Read every value below as a machine-learned estimate of what the stated method would give, not as a calculation or measurement. Some random noise has been added.

For a vacancy of Si next to interstitial Nb in zinc-blende SiGe (F-43m, an ordered alloy), we find the surrogate HSE06 pairing energy (positive means attraction) for neutral pair from neutral constituents to be 2.3 eV.
For reference, the surrogate HSE06 binding energy of the complex (neutral pair from neutral constituents, > 0 is attractive) for O on Ge's site next to interstitial Nb in zinc-blende SiGe (F-43m, an ordered alloy) is 1.9 eV.
The predicted best-site segregation energy for an interface between Hf₅Ga₃ and Si(100) containing interstitial palladium (remark: an idealized interface), using surrogate r2SCAN, is -3.05 eV.
We report the surrogate r2SCAN interface segregation energy (referenced to the dopant inside the semiconductor, negative if the best interface site attracts it) for TiOs (relaxed from COD 1537945) on Si(111) with the Te_Si substitutional defect at the interface (remark: an idealized interface) as about -2.05 eV.
For the binding energy (positive if they attract) (between neutral defects) of Ge on Ga's site next to interstitial Nb in zinc-blende GaAs (F-43m), surrogate HSE06 yields 0.32 eV.
Method: surrogate r2SCAN; property: dopant segregation energy (best interface site relative to the semiconductor interior, negative if the interface is preferred); structure: Hf₃Si₂ on Si(111) with arsenic occupying one Si site at the interface (remark: an idealized interface); value: -1.1 eV.
Applied to Rh(111) on Ta-terminated tungsten carbide-type TaN(0001) with 1.2e15 atoms/cm² of fluorine where the two meet (remark: this method has passed no lab check, and failed one on pairs that react), surrogate r2SCAN+rVV10 gives the work of separation (relaxed, with the impurity staying on whichever surface gives the lower energy) as about 0.39 J m-2.
The table lists the surrogate HSE06 complex binding energy for neutral pair from neutral constituents (positive means attraction) for interstitial Nb next to interstitial Zn in wurtzite ZnO (P63mc) as 0.5 eV.
The surrogate r2SCAN+rVV10 prediction for the relaxed work of separation (impurity left on the energetically preferred surface) of an overlayer of Cu(111) on B-terminated MgB₂(101̄4) with chlorine impurities at 1.2e15 cm⁻² at the buried interface (remark: this method has passed no lab check, and failed one on pairs that react) is 0.2 J m-2.
For the interfacial work of separation (both surfaces relaxed, impurity retained by the one that binds it more strongly) for Ni(001) on MgTiO₃(101̄4) with 1.2e15 chromium atoms per square centimetre where the two meet (remark: this method failed a lab check: a work of adhesion's change between two substrates), the surrogate r2SCAN+rVV10 value is 1.78 J m-2.
